Machine-learning estimates (not first-principles results):

Within ML-r²SCAN+rVV10, Ta-terminated TaN(10−11) (tungsten carbide type) with a Rh(111) overlayer (remark: this method failed a lab check) is found to have a contact angle of 15 degrees. Hf(0001) on Sr-ended SrZrO3(101) (orthorhombic perovskite structure) was studied in ML-r²SCAN+rVV10 (remark: this method failed a lab check), where its contact angle equals 107 degrees. Mg-terminated cubic perovskite-structured KMgF3(001) with a Cd(0001) overlayer was studied in ML-r²SCAN+rVV10 (remark: this method failed a lab check), where its contact angle equals 101 degrees. Within ML-r²SCAN+rVV10, rock salt-structured BaO(110) with a CuZn(110) overlayer (remark: this method failed a lab check) is found to have a contact angle of 105 degrees. Mo-terminated tungsten carbide-structured MoC(0001) with an Ag(001) overlayer was studied in ML-r²SCAN+rVV10 (remark: this method failed a lab check), where its contact angle equals 1 degrees. Within ML-r²SCAN+rVV10, orthorhombic perovskite-structured NaTaO3(010) with a Ga(010) overlayer (remark: this method failed a lab check) is found to have a contact angle of 123 degrees. Al-terminated γ-LiAlO2-structured LiAlO2(101) with a Pt(111) overlayer was studied in ML-r²SCAN+rVV10 (remark: this method failed a lab check), where its contact angle equals 106 degrees. W-terminated tungsten carbide-structured WC(0001) with an AgMg(110) overlayer was studied in ML-r²SCAN+rVV10 (remark: this method failed a lab check), where its contact angle equals 0 degrees. Ti-terminated 312 MAX-structured Ti3SiC2(0001) with a RuAl(110) overlayer was studied in ML-r²SCAN+rVV10 (remark: this method failed a lab check), where its contact angle equals 34 degrees. Hf-terminated orthorhombic perovskite-structured SrHfO3(101) with a Pd(111) overlayer was studied in ML-r²SCAN+rVV10 (remark: this method failed a lab check), where its contact angle equals 101 degrees. Within ML-r²SCAN+rVV10, Pt3Sn(111) on HfSiO4(101) (zircon structure) (remark: this method failed a lab check) is found to have a contact angle of 102 degrees. molybdenum disilicide-structured WSi2(110) with an Ir(111) overlayer was studied in ML-r²SCAN+rVV10 (remark: this method failed a lab check), where its contact angle equals 40 degrees. Within ML-r²SCAN+rVV10, rock salt-structured NbN(001) with a Rh(001) overlayer (remark: this method failed a lab check) is found to have a contact angle of 78 degrees. Within ML-r²SCAN+rVV10, Ca-terminated orthorhombic perovskite-structured CaZrO3(010) with a W(110) overlayer (remark: this method failed a lab check) is found to have a contact angle of 128 degrees. Within ML-r²SCAN+rVV10, N-terminated antiperovskite-structured Ti3AlN(001) with an Y(0001) overlayer (remark: this method failed a lab check) is found to have a contact angle of 5 degrees. Within ML-r²SCAN+rVV10, TiSi2(111) (C54 type) with a Cu(001) overlayer (remark: this method failed a lab check) is found to have a contact angle of 67 degrees. delafossite-structured CuAlO2(01−12) with a TiN(001) overlayer was studied in ML-r²SCAN+rVV10 (remark: this method failed a lab check), where its contact angle equals 110 degrees. Within ML-r²SCAN+rVV10, B-terminated aluminium diboride-structured TiB2(0001) with an Os(0001) overlayer (remark: this method failed a lab check) is found to have a contact angle of 64 degrees. Within ML-r²SCAN+rVV10, zircon-structured HfSiO4(101) with a CuZn(110) overlayer (remark: this method failed a lab check) is found to have a contact angle of 107 degrees. Mg(0001) on TaN-ended Ta2N(−12−11) (ε-Fe2N structure) was studied in ML-r²SCAN+rVV10 (remark: this method failed a lab check), where its contact angle equals 0 degrees. Within ML-r²SCAN+rVV10, CrB-structured VB(101) with a CoAl(110) overlayer (remark: this method failed a lab check) is found to have a contact angle of 57 degrees. Zn(0001) on Mo-ended Mo2B(001) (CuAl2 structure) was studied in ML-r²SCAN+rVV10 (remark: this method failed a lab check), where its contact angle equals 0 degrees. zircon-structured YVO4(110) with a Rh(111) overlayer was studied in ML-r²SCAN+rVV10 (remark: this method failed a lab check), where its contact angle equals 128 degrees. Hf-terminated aluminium diboride-structured HfB2(0001) with an Au(111) overlayer was studied in ML-r²SCAN+rVV10 (remark: this method failed a lab check), where its contact angle equals 0 degrees. Within ML-r²SCAN+rVV10, rutile-structured OsO2(101) with an Al(111) overlayer (remark: this method failed a lab check) is found to have a contact angle of 0 degrees. CrB-structured VB(101) with a Co(0001) overlayer was studied in ML-r²SCAN+rVV10 (remark: this method failed a lab check), where its contact angle equals 38 degrees. Ir(001) on TaC(001) (rock salt structure) was studied in ML-r²SCAN+rVV10 (remark: this method failed a lab check), where its contact angle equals 78 degrees. Within ML-r²SCAN+rVV10, fluorite-structured ThO2(111) with a Pt(001) overlayer (remark: this method failed a lab check) is found to have a contact angle of 114 degrees. Sn(100) on CaF2(110) (fluorite structure) was studied in ML-r²SCAN+rVV10 (remark: this method failed a lab check), where its contact angle equals 114 degrees. Within ML-r²SCAN+rVV10, Si-terminated A15-structured Mo3Si(110) with a Co(0001) overlayer (remark: this method failed a lab check) is found to have a contact angle of 55 degrees. Within ML-r²SCAN+rVV10, α-MoB-structured WB(112) with a CuAu(101) overlayer (remark: this method failed a lab check) is found to have a contact angle of 3 degrees.